Estimated by a model fitted to DFT

With ML-estimated r²SCAN+rVV10, we obtain for hexagonal NbN(10-10) deposited on LiZn(100) a work of separation of 1.7 J/m².
With ML-estimated r²SCAN+rVV10, we obtain for R-3 La4Ti3O12(10-14) on P21/m ZrSe3(001) a work of separation of 0.4 J/m².
With ML-estimated r²SCAN+rVV10, we obtain for ZnAl2O4(100) deposited on GaP(100) a work of separation of 2.4 J/m².
With ML-estimated r²SCAN+rVV10, we obtain for the KBr(001)/Sr(111) interface (remark: this method failed a lab check: a work of adhesion's change between two substrates) a work of separation of 0.2 J/m².
Calculations on Nb3Au(110) deposited on VH2(111) with ML-estimated r²SCAN+rVV10 yield a work of separation of 3.7 J/m².
With ML-estimated r²SCAN+rVV10, we obtain for the N-terminated Ti3AlN(111)/Cr(110) interface (remark: this method has passed no lab check, and failed one on pairs that react) a work of separation of 4.1 J/m².
With ML-estimated r²SCAN+rVV10, we obtain for Pm-3n Nb3Au(110) on Fm-3m Cu(110) a work of separation of 4.4 J/m².
With ML-estimated r²SCAN+rVV10, we obtain for Ir3Si(101) deposited on MgSb2O6(001) (remark: this method failed a lab check: work of separation) a work of separation of 2.7 J/m².